Machine-learning estimates, not calculations

diamond cubic silicon, complex of a substitutional N impurity and a vanadium interstitial defect / estimated HSE06 hybrid DFT / binding energy (isolated defects minus complex) for N(Si)^{-} + vanadium(i)^{+} → (N(Si)–vanadium(i))^{0}: 2.27 eV
beta-Si3N4, one Ga atom in place of a host Si atom immediately neighbouring the Al-on-Si substitution / estimated HSE06 / binding energy of the pair in charge state 0: 0.31 eV